Surrogate-model predictions

## tetragonal Ti5Si4(101)/hexagonal Co(0001)
estimated r2SCAN+rVV10 results
interface separation energy: 3.98 J/m²

## orthorhombic Pd3S(001)/trigonal SnS2(0001)
estimated r2SCAN+rVV10 results
remark: this method failed a lab check: work of separation
interface separation energy: 1.09 J/m²

## orthorhombic Pd3S(110)/rhombohedral MoB2(10-11)
estimated r2SCAN+rVV10 results
interface separation energy: 3.58 J/m²

## hexagonal YCu5(10-10)/hexagonal TiSe(10-10)
estimated r2SCAN+rVV10 results
interface separation energy: 1.68 J/m²